Estimated by a model fitted to DFT

Calculations on a film of cubic TiTc (110) on cubic PdAs2 (100) with ML-predicted r2SCAN+rVV10 yield a work of separation of 3.38 J/m².

With ML-predicted r2SCAN+rVV10, we obtain for a film of trigonal TiSe2 (0001) on orthorhombic SrSn (001) a work of separation of 0.85 J/m².

With ML-predicted r2SCAN+rVV10, we obtain for a film of cubic ThSe (100) on rhombohedral B13C2 (01-15) a work of separation of 3.79 J/m².

Calculations on a film of cubic Au (100) on tetragonal AuI (001) with ML-predicted r2SCAN+rVV10 (remark: this method failed a lab check: work of separation) yield a work of separation of 0.46 J/m².